Estimates, from a fitted model

# ML-estimated coefficient of linear thermal expansion [10⁻⁶/K]; ML-estimated Young's modulus [GPa]; ML-estimated total thermal conductivity [W/(m K)]; ML-estimated Debye θ [K]; ML-estimated shear modulus [GPa]
Sr2Hf3O8 8.0, 210, 3.8, 444, 83
LiNdS2 18, 75, 2.0, 313, 30.3
GdCrTeO6 5.9, 180, 4.6, 457, 70
NaEu(WO<sub>4</sub>)<sub>2</sub> 10, 120, 3.4, 339, 45.9
RhGe2 13, 150, 15, 340, 60
KInO<sub>2</sub> 14, 140, 5.9, 415, 53
Ni<sub>1.5</sub>Rh<sub>0.5</sub> 12, 220, 90, 428, 84
PbAl<sub>2</sub>Te<sub>2</sub>O<sub>8</sub> 10, 66, 1.5, 297, 26.1
Sr<sub>2</sub>VDyO<sub>6</sub> (space group Fm-3m, cubic) 7.8, 160, 2.6, 436, 64
Ho<sub>4</sub>Sr<sub>9</sub>V<sub>6</sub>O<sub>30</sub> 7.5, 120, 2.4, 395, 45.6
GeO 16, 74, 6.4, 380, 32.5
ytterbium cerium silver oxide (Yb₂CeAg₂O₆) 7.9, 110, 2.6, 302, 42.5
Eu2Te3 17, 48, 1.4, 166, 19.1
Sr<sub>0.39</sub>La<sub>0.61</sub>FeO<sub>2.934</sub> 11, 200, 4.1, 466, 78
Eu<sub>2</sub>MgRuO<sub>6</sub> 9, 180, 4.1, 430, 70
Zn<sub>2</sub>HfO<sub>4</sub> 7.6, 170, 5.7, 424, 63